Formula & Symmetry & Case & Method & Remark & Result \\
\hline
RuLu5 & P-62m & (11-21) facet & ML-r2SCAN & - & γ_surf 1.19 J/m^2 \\
Ni5Se4 & P21/c & - & ML-PBEsol & - & resistivity ρ at 300 K 28.1 μΩ cm \\
Fm-3m KF(100) on P-31m PbSb2O6(10-11) & - & - & ML-r2SCAN+rVV10 with HSE06 band edges & - & barrier height for holes going from KF to PbSb2O6 -2.15 eV \\
LaV2O9I & F-43m & T = 300 K & ML-r2SCAN & - & κL (isotopically pure) 1.30 W/(m·K) \\
CuBiCaSSe2 & Cmcm & vacant Cu site & ML-HSE06 & further charges may be stable & transition level ε(0/-) measured from the VBM 0.00 eV \\
amorphous P91Nb9 oxide & - & - & ML-r2SCAN & a learned potential made the glass & ε(0) 6.66 \\
MgB-terminated aluminium diboride-type MgB2 (10−14) covered by Cr (110) & - & - & ML-r2SCAN+rVV10 & this method failed a lab check & ideal work of separation 3.13 J/m^2 \\
amorphous Pd72Hf28 oxide & - & - & ML-r2SCAN+rVV10 & a learned potential made the glass & Young's modulus 91 GPa \\
K2OHCl & P21/m & (10-2) facet & ML-r2SCAN & - & γ_surf 0.18 J/m^2 \\
SnGaV4C2 & P-6m2 & - & ML-r2SCAN & - & heat of formation -0.47 eV atom⁻¹ \\
Ag (110) [Fm-3m] covered by Ti3AlC (100) [Pm-3m], coincidence cell 4 & - & - & ML-r2SCAN+rVV10 & this method failed a lab check & ideal work of separation 2.39 J/m^2 \\
a-Se51As32Nb15Ge2 & - & - & ML-r2SCAN & a learned potential made the glass & ε(0) 13.6 \\
Ga9AgLa2 & P4/mmm & - & ML-r2SCAN & - & estimated energy gap 0.00 eV \\
AgInO5As & P-1 & T = 300 K & ML-r2SCAN & - & κL (isotopically pure) 4.1 W/(m·K) \\
6H-SiC (000-1)/AuCu3 interface & - & - & ML-r2SCAN & - & interfacial energy 1.64 J/m^2 \\
Si (110)/Lu5Si3 interface & - & - & ML-r2SCAN with HSE06 band edges & this method failed a lab check & n-type barrier height 0.34 eV \\